Estimated by a model fitted to DFT

ML-predicted hybrid DFT (HSE06) run on m-HfO₂, copper interstitial defect complexed with the hafnium vacancy (Cuᵢ–V_Hf) (remark: shallow levels aren't counted) finished: (2+/+) CTL above the VBM = 0.94 eV
ML-predicted hybrid DFT (HSE06) run on m-ZrO₂, zirconium-site indium complexed with oxygen-site carbon (In_Zr–C_O) (remark: shallow levels aren't counted) finished: (0/3−) CTL above the VBM = 3.24 eV
ML-hybrid DFT (HSE06) run on wurtzite AlN (space group P6₃mc, hexagonal), nitrogen-site gallium complexed with nitrogen-site arsenic (Ga_N–As_N) (remark: shallow levels aren't counted) finished: (2+/+) CTL above the VBM = 1.76 eV
surrogate hybrid DFT (HSE06) run on HfSiO4 (space group I41/amd), Al on Si's site next to B on Si's site (remark: shallow levels aren't counted) finished: (−/2−) CTL above the VBM = 1.69 eV
ML-hybrid DFT (HSE06) run on BN (space group F-43m), vacancy of N next to interstitial Ni (remark: shallow levels aren't counted) finished: (+/0) CTL above the VBM = 3.4 eV
estimated hybrid DFT (HSE06) run on alpha-quartz SiO2 (space group P3221), Li on Si's site next to P on Si's site (remark: shallow levels aren't counted) finished: (+/0) CTL above the VBM = 1.4 eV
surrogate hybrid DFT (HSE06) run on beta-Si₃N₄, silicon-site cadmium complexed with silicon-site boron (Cd_Si–B_Si) (remark: shallow levels aren't counted) finished: (2−/3−) CTL above the VBM = 2.64 eV
estimated hybrid DFT (HSE06) run on α-Al₂O₃, oxygen-site silicon complexed with aluminum-site silicon (Si_O–Si_Al) (remark: shallow levels aren't counted) finished: (3+/+) CTL above the VBM = 2.64 eV
surrogate hybrid DFT (HSE06) run on wurtzite ZnO (space group P6₃mc, hexagonal), zinc vacancy complexed with zinc-site yttrium (V_Zn–Y_Zn) (remark: shallow levels aren't counted) finished: (0/−) CTL above the VBM = 0.74 eV
ML-estimated hybrid DFT (HSE06) run on wurtzite GaN (space group P6₃mc, hexagonal), nitrogen interstitial complexed with gallium-site tin (Nᵢ–Sn_Ga) (remark: shallow levels aren't counted) finished: (2+/+) CTL above the VBM = 1.15 eV
estimated hybrid DFT (HSE06) run on zinc-blende ZnS (space group F4̄3m, cubic), sulfur-site chlorine complexed with sulfur-site carbon (Cl_S–C_S) (remark: shallow levels aren't counted) finished: (+/0) CTL above the VBM = 0.71 eV
estimated hybrid DFT (HSE06) run on cubic Y₂O₃, yttrium-site tantalum complexed with yttrium-site boron (Ta_Y–B_Y) (remark: shallow levels aren't counted) finished: (+/0) CTL above the VBM = 4.63 eV